Estimates for ideal, clean interfaces

Task: estimate the ML-r²SCAN+rVV10 result for Pnma SrNbO3(100) on Pnma SrRuO3(100).
Answer: work of interfacial separation 4.1 J m-2

Q: What does ML-r²SCAN+rVV10 give for a film of molybdenum ditelluride (001) (P21/m) on Ag2GeS3(100) (Cmc21) (remark: this method failed a lab check: work of separation)?
A: The work of interfacial separation is 0.3 J m-2.